formula; space group; system; method; κ_L (isotopically pure) [W/(m·K)]
Ca2ZrSnN4; P2/m, #10; at a temperature of 300 K; ML-r²SCAN; 8.0
Sb5O6(PO4); P212121, #19; at a temperature of 300 K; ML-r²SCAN; 0.86
Rb2Li14Pb3O14; Immm; at 300 K; ML-r²SCAN; 2.58
Ba2HfZrN4; P4mm; at 300 K; ML-r²SCAN; 5.4